ML-r2SCAN+rVV10 gives Fm-3m Ag(100) on P42/mnm FeGa3(111) (remark: this method failed a lab check) a separation work of 1.98 J/m2.

ML-r2SCAN+rVV10 predicts that Cu(110) [Fm-3m] on an InPS₄(100) [I-4] substrate (remark: this method failed a lab check) has a separation work of 1.39 J/m2.

ML-r2SCAN+rVV10 gives Ta(110) [Im-3m] on a Ti₅Si₃(10-10) [P6₃/mcm] substrate (remark: this method failed a lab check) a separation work of 4.72 J/m2.

ML-r2SCAN+rVV10 gives HgI₂(001) [P4₂/nmc] on a Cu₂CdSnS₄(001) [I-42m] substrate (remark: this method failed a lab check) a separation work of 0.30 J/m2.

ML-r2SCAN+rVV10 gives TiAl(101) [P4/mmm] on a K(110) [Im-3m] substrate, fit 2 (remark: this method failed a lab check) a separation work of 0.88 J/m2.

ML-r2SCAN+rVV10 predicts that F-43m ZnTe(100) on Fm-3m BaO(100) (remark: this method failed a lab check) has a separation work of 0.84 J/m2.

ML-r2SCAN+rVV10 gives Ti₅Si₃(0001) [P6₃/mcm] on a BaNb₇O₉(001) [P4/mmm] substrate (remark: this method failed a lab check) a separation work of 2.39 J/m2.

ML-r2SCAN+rVV10 gives V(100) [Im-3m] on an ErAs(100) [Fm-3m] substrate (remark: this method failed a lab check) a separation work of 2.39 J/m2.

ML-r2SCAN+rVV10 predicts that AlPO₄(10-10) [P3₁21] on a CuTe(001) [Pmmn] substrate (remark: this method failed a lab check) has a separation work of 0.19 J/m2.

ML-r2SCAN+rVV10 gives Pnma Nb2C(100) on R-3m Bi(01-12) (remark: this method failed a lab check) a separation work of 2.32 J/m2.

ML-r2SCAN+rVV10 predicts that ZnO(0001)A [P6₃mc] on a Ca₃AsN(110) [Pnma] substrate, fit 3 (remark: this method failed a lab check) has a separation work of 2.09 J/m2.

ML-r2SCAN+rVV10 gives PbSe(100) [Fm-3m] on a Ba₃P₂O₈(0001) [R-3m] substrate (remark: this method failed a lab check) a separation work of 0.38 J/m2.